ML estimates for real and hypothetical materials:

Within ML-r2SCAN+D3, a-GaSbSeS (atomic ratio Ga:Sb:Se:S = 5:54:24:17) (remark: a learned potential made the glass) is found to have a formation energy per atom (ΔE_f) of -0.15 eV/atom.
Within ML-r2SCAN+U, HfZr3Fe4Sb4O24 (P-31c) is found to have an effective mass (holes) of 3.8 mₑ.